Approximate values from a learned model for materials that may not exist:

formula; symmetry; functional; result
Sc5Zn4Co9Si10Ni2; I4mm; ML-r2SCAN; longitudinal sound velocity v_L 6.80 km s⁻¹
Co2ZnSn; Pma2; ML-r2SCAN; net magnetization 0.001 Bohr magnetons per atom